Approximate values: calculated results with some random noise added.

Estimated solute–vacancy pair binding energy (negative = repulsive) for vacancy-assisted diffusion of substitutional indium on nickel sites in fcc Ni (Fm-3m, #225) (approximate r2SCAN): 0.5 eV.
In this work, the solute–vacancy pair binding energy (negative = repulsive) for vacancy-assisted diffusion of substitutional palladium on titanium sites in hcp Ti (P6_3/mmc, #194) at the approximate r2SCAN level is 0.1 eV.
Approximate r2SCAN predicts the solute–vacancy pair binding energy (negative = repulsive) for vacancy-assisted diffusion of substitutional vanadium on copper sites in fcc Cu (Fm-3m, #225) to be about 0.05 eV.
The table lists the approximate r2SCAN solute–vacancy pair binding energy (negative = repulsive) for Mn migration by the vacancy mechanism in Cu (Fm-3m, fcc, on Cu's site, paired with a vacancy of Cu) as 0.07 eV.
For vacancy-assisted diffusion of substitutional niobium on rhodium sites in fcc Rh (Fm-3m, #225), approximate r2SCAN gives the solute–vacancy pair binding energy (negative = repulsive) as about -0.01 eV.
Approximate r2SCAN solute–vacancy pair binding energy (negative = repulsive) for Ag migration by the vacancy mechanism in W (Im-3m, bcc, on W's site, paired with a vacancy of W): 0.65 eV.
Note that the approximate r2SCAN solute–vacancy pair binding energy (negative = repulsive) for Zn migration by the vacancy mechanism in Cu (Fm-3m, fcc, on Cu's site, paired with a vacancy of Cu) is about 0.12 eV.
